Surrogate-model predictions

With ML-r²SCAN, we obtain for interstitial Ni (Ni<sub>i</sub>) diffusion in ZrO<sub>2</sub> (space group P4<sub>2</sub>/nmc, No. 137) (tetragonal, net charge 0) a migration barrier of 1.24 eV.